# Approximate values from a learned model for possibly hypothetical materials (not first-principles results)

[ML-r2SCAN meta-GGA] Y5Zn6P9 (P-31m): heat of formation = -1.05 eV per atom
[an ML model of a dielectric-dependent hybrid + SOC] La0.5Bi0.5InO3/AgNbO3 on NaSbO3(001) (remark: this method failed a lab check): conduction-band offset (AgNbO3 minus La0.5Bi0.5InO3) = -1.78 eV
[ML-r2SCAN meta-GGA] Ni15Te6P7Ir7Ru2 (Cm): ħω_p (r²SCAN) = 2.38 eV
[ML-r2SCAN+rVV10 with HSE06 band edges] praseodymium oxychloride (P4/nmm), antisite O on the Cl sublattice (remark: further charges may be stable; 4f levels left out): (0/-1) defect level above the top of the valence band = 2.33 eV
[ML-DD-RSH-CAM] TiSc2CaO6 (R3), Mg at the Sc position (remark: further charges may be stable): (+1/0) defect level above the top of the valence band = 1.58 eV
[ML-r2SCAN+rVV10] CuC6N6F4O2 homobilayer (remark: this method failed a lab check): work of adhesion = 0.196 J/m^2
[ML-r2SCAN meta-GGA] TiGa2 (I41/amd): incompressibility = 117 GPa
[ML-r2SCAN meta-GGA] Ru4IrVScHf (P1): average linear thermal expansion coefficient at 300 K = 7.3 ppm/K
[ML-r2SCAN meta-GGA] crystalline Zr3Nb in contact with ZrO2, with 4.5 O/nm² at the interface (remark: a learned potential made the glass; this method failed a lab check): effective workfunction Φ_eff = 3.56 eV
[ML-r2SCAN meta-GGA] (101) Y2Ra3O6 surface (I4/mmm), from the bulk band edges: ionization potential (IP) = 3.92 eV
[ML-HSE06 hybrid DFT] glassy Ga9As41Te8Se42 (at.%) (remark: a learned potential made the glass): predicted E_gap (excl. tail states) = 1.89 eV
[ML-r2SCAN meta-GGA] NiNd2BaS5 (I4/mcm): electron effective mass m* = 2.18 m0
[ML-r2SCAN meta-GGA] WLu3YN6 (Immm): electron effective mass m* = 0.49 m0
[ML-r2SCAN meta-GGA] PdMoZn3Se2O12 (P-1): shear modulus = 29.2 GPa
[ML-r2SCAN meta-GGA] LuNaGe (Pnma) (remark: without LO-TO splitting): ω_max(Γ) = 201 cm-1
[ML-HSE06 + SOC] InxAl1−xAs (x = 0.4375)/Al0.125Ga0.875As0.9375P0.0625 interface, coherently strained to (001)-oriented InP (remark: this method failed a lab check): conduction-band offset (Al0.125Ga0.875As0.9375P0.0625 minus In0.4375Al0.5625As) = -0.25 eV